Surrogate-model predictions

Calculations on rhombohedral LaCuO2 (01-12) on a trigonal Tm2O2S (0001) substrate with ML-r2SCAN+rVV10 yield a W_sep of 1 J/m2.

With ML-r2SCAN+rVV10, we obtain for hexagonal Tc (0001) on a hexagonal Ru (10-10) substrate a W_sep of 5.65 J/m2.